Approximate values from a learned model for possibly hypothetical materials (not simulated directly)

Within ML-r²SCAN, non-crystalline Al29.5Na23.2O30.3N17 (remark: a learned potential made the glass) is found to have a low-frequency dielectric constant of 8.7.
Within ML-HSE, amorphous Al60Si29Sr11 oxide (remark: a learned potential made the glass) is found to have an estimated bandgap energy with band tails included of 5.39 eV.